Machine-learning estimates, not calculations

formula, theory, remark, work of separation [J/m²]
P63/mmc TlInS2(0001) on P63mc PbI2(0001) [4H polytype], ML-predicted r²SCAN+rVV10, -, 0.2
orthorhombic FeSe2(101) covered by rhombohedral KErS2(10-14), ML-predicted r²SCAN+rVV10, -, 0.7
β-Ag2MoO4(111) covered by antifluorite Na2O(111), ML-predicted r²SCAN+rVV10, -, 0.8
monoclinic Ta2Te3(20-1) covered by bcc W(110), ML-predicted r²SCAN+rVV10, -, 1.4
CaTiO3(001)–Be(0001) interface, ML-predicted r²SCAN+rVV10, this method failed a lab check: a work of adhesion's change between two substrates, 1.1
stannite Cu2CdGeTe4(103) covered by wurtz-stannite Cu2ZnSiS4(010), ML-predicted r²SCAN+rVV10, -, 0.3
V-terminated V3Si(111)–TiN(001) interface, ML-predicted r²SCAN+rVV10, "this method has passed no lab check, and failed one on pairs that react", 3
cubic LaSn3(100) covered by orthorhombic Pt2Ge3(201), ML-predicted r²SCAN+rVV10, -, 2